# Neural-network predictions for materials that may not exist

Pt2SbTe2 [P63/mmc] by ML-r²SCAN+rVV10 -> ΔEf -0.41 eV/atom
monolayer MoTe2 on graphite by ML-r²SCAN+rVV10 with HSE06 band edges (remark: this method failed a lab check) -> barrier height ΦBn 0.85 eV
I41/a BaWO4(112) on R-3c Al2O3(0001) by ML-r²SCAN+rVV10 (remark: this method failed a lab check) -> W_sep 1.31 J m⁻²
(101) Ta24Al5Se49 surface [Pm] by ML-DFT (r2SCAN) -> workfunction 4.82 eV
(110) CuMgGe2O6 surface [C2/c] by an ML model of the study of adsorption in HSE06 (starting from r²SCAN's structures) -> hydrogen adsorption energy calculated with the HSE06 hybrid functional -0.36 eV
ScVZnO3F4 [P-4], at 300 K by ML-DFT (r2SCAN) -> kL (no isotope scattering) 2.44 W/(m K)
cubic YB12(111)/oP10-CrB4(101) interface by ML-r²SCAN+rVV10 (remark: this method failed a lab check) -> W_sep 4.58 J m⁻²
MoS2 monolayer/amorphous Nb0.9Si0.1O2.45 interface by ML-r²SCAN with hybrid band edges (remark: a learned potential made the glass; this method failed a lab check) -> conduction band offset (insulator relative to the semiconductor) 0.39 eV